At the ML model of a dielectric-dependent hybrid + spin-orbit coupling level, a BaHfxTi1−xO3 (x = 0.5)/SrxCa1−xZrO3 (x = 0.5) heterostructure grown on SrHf0.75Ti0.25O3(001) (remark: this method failed a lab check) shows a valence band offset ΔE_v (positive if lower in the second layer) of 0.4 eV.

According to ML-r2SCAN, Si0.66Ta0.28Y0.06O1.93N0.12 glass (remark: a learned potential made the glass) has a predicted electronic gap counting tail states of 3.3 eV.

According to ML-r2SCAN, a Ba3P2O6(010) slab (P-1, No. 2) (from the bulk band edges) has an ionisation energy of 3.5 eV.

According to ML-HSE06, a Sc2HfO5(100) slab (Cmcm, No. 63) (from the bulk band edges) has an ionisation energy of 7.0 eV.

According to ML-r2SCAN+rVV10, (Ta2O5)0.22(TiO2)0.415(ZrO2)0.28(GeO2)0.085 glass (remark: a learned potential made the glass) has a density (d) of 5.9 g cm⁻³.

According to ML-r2SCAN+rVV10, PbRuCl6 (C2/m, No. 12) has a conduction-band effective mass of 11 m₀.

At the ML-r2SCAN level, La3Ni2Ru4 (P-1) shows a ħω_p of 2.7 eV.

According to ML-RPBE, a Ba2AuGa(11-20) slab (R3m, No. 160) has an energy of hydrogen adsorption with the revised Perdew–Burke–Ernzerhof (RPBE) functional of -0.3 eV.

According to ML-r2SCAN, the (10-10) surface of BaSi4O9 (P-6c2) has an ionisation energy of 6.6 eV.

According to ML-r2SCAN, Ga2C2S3O3F2 (Immm, No. 71) has a bulk modulus B_0 of 33 GPa.

At the ML-r2SCAN+rVV10 level, hexagonal Hf (10-11) with a trigonal TiSe2 (0001) overlayer (remark: this method failed a lab check) shows a work of separation W_sep of 2.4 J/m^2.

At the ML-GW (G₀W₀@r2SCAN) level, BNbO4 (I-4, No. 82) shows a predicted band gap of 7.5 eV.